Surrogate-model predictions

| Compound | Space group | Case | Functional | Result |
|---|---|---|---|---|
| ZrSiO4 | I41/amd | Mo on Zr's site next to O on Zr's site | surrogate HSE | pairing energy (energy released on pairing) for (Mo(Zr)–O(Zr)) (q = +1) formed from Mo(Zr) (q = +1) + O(Zr) (q = 0) 0.56 eV |
| 2H-AlN | - | complex of the nitrogen self-interstitial and chlorine on the nitrogen site | ML-estimated HSE | pairing energy (energy released on pairing) for E_F at the VBM -2.75 eV |
| InGaZnO4 | P2/m | K on Ga's site next to Ti on Ga's site, an ordered alloy | estimated HSE | pairing energy (energy released on pairing) for (K(Ga)–Ti(Ga)) (q = +1) formed from K(Ga) (q = 0) + Ti(Ga) (q = +1) 0.36 eV |
| β-Si₃N₄ | - | complex of zirconium on the silicon site and boron on the silicon site | ML-predicted HSE | pairing energy (energy released on pairing) for (B(Si)–Zr(Si)) (q = -1) formed from B(Si) (q = -1) + Zr(Si) (q = 0) 0.35 eV |